Estimated by a model fitted to DFT

Within ML-predicted r2SCAN+rVV10, ZnSnAs2 (100) grown on Ba2PbO4 (001) is found to have a work of separation of 1 J/m².
Ba2Nb5O9 (001) grown on Tm2O2S (01-11) was studied in ML-predicted r2SCAN+rVV10 (remark: this method failed a lab check: work of separation), where its work of separation equals 1.32 J/m².
Within ML-predicted r2SCAN+rVV10, Pm-3m ThTe(111) on P63/mmc InSe(0001) (remark: this method failed a lab check: work of separation) is found to have a work of separation of 2.25 J/m².
I-42m Cu2CdSnTe4(001) on P4/nmm AgLaOS(001) was studied in ML-predicted r2SCAN+rVV10, where its work of separation equals 0.91 J/m².